# Output of a DFT surrogate for materials that may not exist

[ML-r2SCAN+rVV10] Tl2SrZn2I6 in P-1: cohesive energy including spin-orbit coupling = 2.34 eV per atom
[ML-r2SCAN meta-GGA] Y2Zn5Ga3Ru3Rh in #139: cohesive energy including spin-orbit coupling = 3.84 eV per atom
[ML-r2SCAN meta-GGA] CoIr5Ga6 in #65: cohesive energy including spin-orbit coupling = 4.82 eV per atom
[ML-r2SCAN+rVV10] Os3SeI3Br3Cl in #156: cohesive energy including spin-orbit coupling = 3.43 eV per atom
[ML-r2SCAN meta-GGA] Sr3Pt2Au in Cmmm: cohesive energy including spin-orbit coupling = 3.96 eV per atom
[ML-r2SCAN meta-GGA] Yb5Sn3C in #193: cohesive energy including spin-orbit coupling = 3.66 eV per atom
[ML-r2SCAN+rVV10] Ti4H16Cl4N2O2Pb in #14: cohesive energy including spin-orbit coupling = 3.65 eV per atom
[ML-r2SCAN meta-GGA] Co3Pt7 in #12: cohesive energy including spin-orbit coupling = 5.10 eV per atom
[ML-r2SCAN meta-GGA] Hf15Mn12Ga2Pd in C2/m: cohesive energy including spin-orbit coupling = 4.83 eV per atom
[ML-r2SCAN meta-GGA] AlIr3 in Cmmm: cohesive energy including spin-orbit coupling = 6.15 eV per atom
[ML-r2SCAN meta-GGA] Sr8Mn3Ga16NiPt4 in #119: cohesive energy including spin-orbit coupling = 3.48 eV per atom
[ML-r2SCAN meta-GGA] CuZrTiO5 in P212121: cohesive energy including spin-orbit coupling = 6.30 eV per atom
[ML-r2SCAN meta-GGA] AsFeSb6 in #12: cohesive energy including spin-orbit coupling = 2.82 eV per atom
[ML-r2SCAN meta-GGA] Pd4Ag4Au in I4/mmm: cohesive energy including spin-orbit coupling = 3.59 eV per atom
[ML-r2SCAN meta-GGA] ScV3C4O11 in #22: cohesive energy including spin-orbit coupling = 6.18 eV per atom
[ML-r2SCAN meta-GGA] Ba2RhPd3Sb4 in #115: cohesive energy including spin-orbit coupling = 4.00 eV per atom